Machine-learning estimates for known or invented materials (not calculations).

We ran ML-r2SCAN meta-GGA on Ni2Y2Ca (C2/c) and found that its interband ε2 (0.75 eV) is 46.
We ran ML-r2SCAN meta-GGA on AlZnAgMo (Pmmm) and found that its interband ε2 (0.75 eV) is 17.
When Fe2Zn6Y5La5 (P3m1) is calculated with ML-r2SCAN meta-GGA, the interband ε2 (0.75 eV) is 52.
We ran ML-r2SCAN meta-GGA on Sc5SiBi3 (P63/mcm) and found that its interband ε2 (0.75 eV) is 29.
When PtNi6Mn (Fm-3m) is calculated with ML-r2SCAN meta-GGA, the interband ε2 (0.75 eV) is 40.
We ran ML-r2SCAN meta-GGA on Mg3Co6Sn2Te3Pt6 (P4/mmm) and found that its interband ε2 (0.75 eV) is 39.
When Sn2Ag3CuBa3 (P-62m) is calculated with ML-r2SCAN meta-GGA, the interband ε2 (0.75 eV) is 21.
We ran ML-r2SCAN meta-GGA on Mn4Al (P-421c) and found that its interband ε2 (0.75 eV) is 42.
We ran ML-r2SCAN meta-GGA on NSrSi (Pnma) and found that its interband ε2 (0.75 eV) is 4.2.
We ran ML-r2SCAN meta-GGA on Ga6Al (P4/nbm) and found that its interband ε2 (0.75 eV) is 131.
We ran ML-r2SCAN meta-GGA on Ti24Zn3Cu9Pd (P4/mmm) and found that its interband ε2 (0.75 eV) is 44.
When W3NbSrCl4O8 (Pmm2) is calculated with ML-r2SCAN meta-GGA, the interband ε2 (0.75 eV) is 0.6.
When Y2Ni6Ga (C2/m) is calculated with ML-r2SCAN meta-GGA, the interband ε2 (0.75 eV) is 58.
We ran ML-r2SCAN meta-GGA on AlPt12B5 (Immm) and found that its interband ε2 (0.75 eV) is 47.
We ran ML-r2SCAN meta-GGA on Ta3MgCa4N8 (R-3m) and found that its interband ε2 (0.75 eV) is 1.1.
When PtSe4 (P4/nbm) is calculated with ML-r2SCAN meta-GGA, the interband ε2 (0.75 eV) is 19.
When AlPtAgCa (R3m) is calculated with ML-r2SCAN meta-GGA, the interband ε2 (0.75 eV) is 29.
When CuGaCa (R3m) is calculated with ML-r2SCAN meta-GGA, the interband ε2 (0.75 eV) is 32.
When NbScRu2 (P4/mmm) is calculated with ML-r2SCAN meta-GGA, the interband ε2 (0.75 eV) is 26.
When GaIrRuZr (Pmmm) is calculated with ML-r2SCAN meta-GGA, the interband ε2 (0.75 eV) is 22.
We ran ML-r2SCAN meta-GGA on RhAg5Ba6 (Immm) and found that its interband ε2 (0.75 eV) is 10.
We ran ML-r2SCAN meta-GGA on Cu2Ga7Zn3La5 (Pnma) and found that its interband ε2 (0.75 eV) is 39.
When SnCo4Y (F-43m) is calculated with ML-r2SCAN meta-GGA, the interband ε2 (0.75 eV) is 35.
When BiAgPd4 (C2/m) is calculated with ML-r2SCAN meta-GGA, the interband ε2 (0.75 eV) is 55.